Approximate values from a learned model for possibly hypothetical materials (not first-principles results)

Ni2LaGa (space group F-43m) was studied in ML-DFT-r2SCAN, where its modulus of elasticity equals 61 GPa.
Within ML-r2SCAN+rVV10, MgZnS₂ (space group R3m) (T/K = 300) is found to have a coherences' conductivity κ_C as a percentage of total lattice thermal conductivity of 1.